Surrogate-model predictions

| Crystal | Symmetry | Case | Functional | Remark | Result |
|---|---|---|---|---|---|
| 3C-silicon carbide | F-43m | S substituting for C paired with Hf substituting for C | ML-DFT-HSE06 | shallow levels aren't counted | triple donor level (3+/2+) above E<sub>v</sub> 0.55 eV |
| ferroelectric orthorhombic hafnium oxide | - | Se substituting for O paired with Cd substituting for Hf | surrogate DFT-HSE06 | - | binding energy E<sub>b</sub> for Cd<sub>Hf</sub><sup>0</sup> + Se<sub>O</sub><sup>2+</sup> ⇌ (Cd<sub>Hf</sub>–Se<sub>O</sub>)<sup>2+</sup> (positive means attraction) 3.04 eV |
| sapphire (alumina) | - | Zn substituting for Al paired with As substituting for O | surrogate DFT-HSE06 | shallow levels aren't counted | transition level (4+/3+) above E<sub>v</sub> 1.1 eV |
| fluorite-type calcium fluoride | Fm-3m | diffusion of Ca-site Mo via Ca vacancies, q=-2 | ML-DFT-r2SCAN | - | migration barrier 2.16 eV |
| β-gallium oxide | C2/m | Li interstitial paired with Nb substituting for Ga | surrogate DFT-HSE06 | shallow levels aren't counted | triple donor level (3+/2+) above E<sub>v</sub> 2.46 eV |
| AlAs (aluminum arsenide) | - | Ta substituting for Al paired with F substituting for As | surrogate DFT-HSE06 | shallow levels aren't counted | double acceptor level (-/2-) below E<sub>c</sub> 0.14 eV |
| wurtzite AlN | P63mc | B on Al's site next to interstitial Na | ML-predicted DFT-HSE06 | - | binding energy E<sub>b</sub> for Fermi energy at mid-gap (positive means attraction) 0.46 eV |
| Si (silicon) | - | N interstitial paired with a substitutional Cr impurity | ML-estimated DFT-HSE06 | shallow levels aren't counted | donor level (+/0) below E<sub>c</sub> 0.36 eV |
| α-quartz SiO2 | P3221 | Ga on Si's site next to interstitial N | surrogate DFT-HSE06 | shallow levels aren't counted | double acceptor level (-/2-) above E<sub>v</sub> 5.32 eV |
| diamond (carbon) | - | substitutional Si impurity paired with a substitutional H impurity | ML-estimated DFT-HSE06 | - | binding energy E<sub>b</sub> for neutral pair from neutral constituents (positive means attraction) 3.26 eV |
| α-quartz GeO2 | P3121 | Y on Ge's site next to interstitial K | ML-predicted DFT-HSE06 | - | binding energy E<sub>b</sub> for Y<sub>Ge</sub><sup>-</sup> + K<sub>i</sub><sup>+</sup> ⇌ (Y<sub>Ge</sub>–K<sub>i</sub>)<sup>0</sup> (positive means attraction) 1.15 eV |
| HfZrO<sub>4</sub> (HZO) | Pc | Si substituting for Zr paired with F substituting for O, alloy with ordered site occupancy | estimated DFT-HSE06 | - | binding energy E<sub>b</sub> for F<sub>O</sub><sup>-</sup> + Si<sub>Zr</sub><sup>2-</sup> ⇌ (F<sub>O</sub>–Si<sub>Zr</sub>)<sup>3-</sup> (positive means attraction) 0.8 eV |
| hexagonal boron nitride | P6<sub>3</sub>/mmc | Ba interstitial migration, q=+2 | estimated DFT-HSE06 | - | migration barrier 0.5 eV |
| Ge (germanium) | - | H interstitial paired with a substitutional Ni impurity | ML-estimated DFT-HSE06 | - | binding energy E<sub>b</sub> for neutral pair from neutral constituents (positive means attraction) 1.31 eV |
| beta-Si3N4 | P63/m | Si on N's site next to interstitial Cr | surrogate DFT-HSE06 | - | binding energy E<sub>b</sub> for Si<sub>N</sub><sup>+</sup> + Cr<sub>i</sub><sup>2+</sup> ⇌ (Si<sub>N</sub>–Cr<sub>i</sub>)<sup>3+</sup> (positive means attraction) 0.22 eV |
| c-indium oxide | - | La substituting for In paired with an In-on-O antisite defect | ML-predicted DFT-HSE06 | - | binding energy E<sub>b</sub> for neutral pair from neutral constituents (positive means attraction) 0.4 eV |
| monoclinic ZrO2 | P21/c | Be on Zr's site next to Cl on O's site | ML-estimated DFT-HSE06 | shallow levels aren't counted | transition level (3+/+) above E<sub>v</sub> 0.7 eV |
| rutile tin dioxide | P4<sub>2</sub>/mnm | S substituting for O paired with La substituting for Sn | ML-DFT-HSE06 | - | binding energy E<sub>b</sub> for La<sub>Sn</sub><sup>-</sup> + S<sub>O</sub><sup>4+</sup> ⇌ (La<sub>Sn</sub>–S<sub>O</sub>)<sup>3+</sup> (positive means attraction) 2.54 eV |
| hexagonal lanthanum oxide | P-3m1 | Fe interstitial paired with Sr substituting for La | estimated DFT-HSE06 | - | binding energy E<sub>b</sub> for Sr<sub>La</sub><sup>-</sup> + Fe<sub>i</sub><sup>3+</sup> ⇌ (Sr<sub>La</sub>–Fe<sub>i</sub>)<sup>2+</sup> (positive means attraction) 0.71 eV |
| zinc-blende ZnS | F-43m | Sb interstitial migration, q=+3 | estimated DFT-HSE06 | - | migration barrier 1.34 eV |
| fluorite ceria | - | Sr substituting for Ce paired with an O-on-Ce antisite defect | ML-predicted DFT-HSE06 | - | binding energy E<sub>b</sub> for O<sub>Ce</sub><sup>4-</sup> + Sr<sub>Ce</sub><sup>2-</sup> ⇌ (O<sub>Ce</sub>–Sr<sub>Ce</sub>)<sup>6-</sup> (positive means attraction) -0.44 eV |
| anatase titanium dioxide | I4<sub>1</sub>/amd | F interstitial migration, q=+1 | estimated DFT-r2SCAN | - | migration barrier 1.55 eV |
| sinoite (disilicon dinitride oxide) | - | K interstitial paired with Ti substituting for Si | surrogate DFT-HSE06 | - | binding energy E<sub>b</sub> for Fermi energy at the conduction band edge (positive means attraction) -0.06 eV |
| HfSiO4 | I41/amd | Mn migration by the interstitial mechanism, zircon-type, charge +3 | ML-estimated DFT-r2SCAN | - | migration barrier 0.72 eV |